Learned estimates of DFT results for real and hypothetical materials (not calculations).

ML-r²SCAN run on amorphous SiO2/HfO2 with an oxide layer of 75% Ti and 25% Dy (remark: a learned potential made the glass; this method failed a lab check; the HfO2 is largely crystalline) finished: ΔVth = -0.125 V
ML-r2SCAN with HSE06 band edges run on Sr2Zn2O2SeS in P3m1, N on Se's site (remark: further charges may be stable) finished: acceptor ionization energy (-/0) = 1.01 eV
ML-r2SCAN, from the Fermi surface run on LaB3C in P4/mbm finished: mean plasma frequency = 4.05 eV
ML-r2SCAN+rVV10 with HSE06 band edges run on film of cubic NdZn (100) on orthorhombic Sr₂Si (001), fit 2 (remark: this method failed a lab check; 4f levels left out) finished: n-type SBH = 0.38 eV